Compound, Theory, Remark, Work of interfacial separation [J/m2]
InGaAs2 (100) [P-4m2] [zincblende (110)]/AlNbO4 (110) [C2/m], ML-r²SCAN+rVV10, this method failed a lab check, 0.54
TiSi2 (001) [Fddd]/ZnP2 (001) [P4_32_12], ML-r²SCAN+rVV10, this method failed a lab check, 1.38
ZnAl2Se4 (100) [I-4]/ScPO4 (100) [I4_1/amd], ML-r²SCAN+rVV10, this method failed a lab check, 0.29
Bi2O2Se (103) [I4/mmm]/LaOS (201) [Cmce], ML-r²SCAN+rVV10, this method failed a lab check, 0.93
Sb2Te (0001) [P-3m1]/Rb2PbCl6 (110) [Fm-3m], ML-r²SCAN+rVV10, this method failed a lab check, 0.41
P-3m1 MgCl2(0001) on Pnma Ni2Si(001), ML-r²SCAN+rVV10, this method failed a lab check, 0.30
VB2 (10-11) [P6/mmm]/Co2Al9 (001) [P2_1/c], ML-r²SCAN+rVV10, this method failed a lab check, 2.96
GaSe (0001) [P6_3/mmc]/SiC2N4 (111) [Pn-3m], ML-r²SCAN+rVV10, this method failed a lab check, 0.37
SrCl2 (111) [Fm-3m]/K2PdCl6 (111) [Fm-3m], ML-r²SCAN+rVV10, this method failed a lab check, 0.27
BaTiO3 (11-20) [R3m]/C (111) [Fd-3m], ML-r²SCAN+rVV10, this method failed a lab check, 2.72
MgAg (111) [Pm-3m]/Sb2S3 (100) [Pnma], ML-r²SCAN+rVV10, this method failed a lab check, 1.00
AlGa3N4 (010) [Cm] [wurtzite (11-20)]/CaF2 (110) [Fm-3m], ML-r²SCAN+rVV10, this method failed a lab check, 0.99
Ge2Sb2Te5 (0001) [P-3m1]/AlAs (110) [F-43m], ML-r²SCAN+rVV10, this method failed a lab check, 0.29
P63/mmc NbSe2(0001) on P63/mmc Ru(10-11), ML-r²SCAN+rVV10, this method failed a lab check, 2.21
"FeGa3 (111) [P4_2/mnm]/NaMgAs (001) [P4/nmm], coincidence cell 2", ML-r²SCAN+rVV10, this method failed a lab check, 0.80
PtSn (10-10) [P6_3/mmc]/Lu2SiO5 (20-1) [C2/c], ML-r²SCAN+rVV10, this method failed a lab check, 0.82